1. amorphous SiO2/HfO2 with an oxide layer of 50% Ac and 50% Sm, at 10.9×10¹⁴ cations/cm²: ML-r2SCAN (remark: a learned potential made the glass; this method failed a lab check; the HfO2 is largely crystalline) ΔV_T -0.558 V
2. GaZnSb2 (space group I-42d): ML-HSE06 estimated band gap 0.00 eV
3. ZnBe4Te5 (space group R3m), (0001) surface, from the bulk band edges: ML-r²SCAN+rVV10 E_vac − E_VBM 4.85 eV
4. Al5Hg4RbS12 (space group P-4n2): ML-r2SCAN bulk elastic modulus 38.8 GPa